- CoF2O3W in Cmcm, no. 63, calculated at 300 K: ML-r2SCAN+U phonon thermal conductivity (κph) 2.35 W m⁻¹ K⁻¹
- rubidium chromium cobalt fluoride RbCrCoF6 in P312, no. 149, calculated at 300 K: ML-r2SCAN+U phonon thermal conductivity (κph) 1.93 W m⁻¹ K⁻¹
- YSbSe3 in R3m, at 300 K: ML-r2SCAN+rVV10 phonon thermal conductivity (κph) 2.51 W m⁻¹ K⁻¹
- AsInS3Se in P1, no. 1, calculated at 300 K: ML-r2SCAN+rVV10 phonon thermal conductivity (κph) 2.23 W m⁻¹ K⁻¹
- rubidium silver gallium fluoride Rb2AgGaF6 in Fm-3m, no. 225, calculated at 300 K: ML-DFT (r2SCAN) phonon thermal conductivity (κph) 0.95 W m⁻¹ K⁻¹
- O7P2W in P2_1, no. 4, calculated at 300 K: ML-r2SCAN+U phonon thermal conductivity (κph) 2.73 W m⁻¹ K⁻¹
- Ge2In2Mg3Sb4Sn4 in C2, no. 5, calculated at 300 K: ML-DFT (r2SCAN) phonon thermal conductivity (κph) 3.36 W m⁻¹ K⁻¹
- BiC4F3N2O2S in C2/m, no. 12, calculated at 300 K: ML-DFT (r2SCAN) phonon thermal conductivity (κph) 1.29 W m⁻¹ K⁻¹